Formula, Space group, System, Method, E_f [eV]
monoclinic Sr4Sn5GeO16, "Cm, no. 8", "Va_O^{0} center, O-rich", ML-r²SCAN+U, 3.88